Estimates, from a fitted model

ML-estimated formation enthalpy [eV per atom]:
Y<sub>2</sub>AlF<sub>9</sub> | -4.27
HfAl<sub>0.97</sub>Zn<sub>2.03</sub> | -0.40
Gd3DyTl3Fe3 | -0.31
TaSe | -0.67
Al<sub>2</sub>Co | -0.40
Bi<sub>4</sub>C<sub>6</sub>O<sub>15</sub> | -1.32
CuZnS<sub>2</sub> | -0.62
AsCs5O4Se | -1.67
Te2HfS8 | -0.46
Pr<sub>3</sub>BiO<sub>4</sub>F<sub>4</sub> | -3.53
Cu<sub>0.6</sub>Ga<sub>0.4</sub>AsO<sub>5.5</sub>H<sub>4</sub> | -1.24
K<sub>3</sub>Tm(PO<sub>4</sub>)<sub>2</sub> | -2.94
Pr<sub>2</sub>Se<sub>2</sub>S | -2.30
Gd<sub>0.94</sub>Y<sub>0.06</sub>CoO<sub>2.968</sub> | -2.61
Sc<sub>0.09</sub>Al<sub>0.91</sub>Sb (P6<sub>3</sub>mc) | -0.31
Y1.2Ce0.8Zn17 | -0.27
Y<sub>2</sub>RuCo<sub>4</sub> | -0.26
magnesium azide (MgN<sub>6</sub>) | 0.21
S<sub>2</sub>H<sub>4</sub>O<sub>3</sub> | -0.79
Pr4ZnCO9 | -3.13
Ti4Si | -0.43
CaY<sub>2</sub>CuO<sub>5</sub> | -3.10
Fe<sub>1.9</sub>Rh<sub>0.1</sub>Ga | -0.18
Zn(RbS)<sub>2</sub> | -1.28